Among its properties, CsGaMgTe3 has an ML-estimated direct band gap of 2.10 electron volts.